Values estimated by a neural network for possibly hypothetical materials.

melt-quenched amorphous (Zr0.58Hf0.25Ti0.17)O2; ML-r2SCAN with HSE06's shift (remark: a learned potential made the glass; this method failed a lab check); estimated Tauc gap 4.43 eV
melt-quenched amorphous Ge-W-Te-O (cation ratio Ge:W:Te = 55:32:13); ML-r2SCAN with HSE06's shift (remark: a learned potential made the glass; this method failed a lab check); estimated Tauc gap 4.21 eV
melt-quenched amorphous Ti-Pb-O (cation ratio Ti:Pb = 53:47); ML-r2SCAN with HSE06's shift (remark: a learned potential made the glass; this method failed a lab check); estimated Tauc gap 3.51 eV
melt-quenched amorphous Sn-In-Si-Zn-O (cation ratio Sn:In:Si:Zn = 62:15:15:8); ML-r2SCAN with HSE06's shift (remark: a learned potential made the glass; this method failed a lab check); estimated Tauc gap 2.54 eV